# Surrogate-model predictions for possibly hypothetical materials (not calculations)

We ran ML-r2SCAN on Ca2Pb2SnS8 (C2/m) and found that its predicted band gap is 1.00 eV.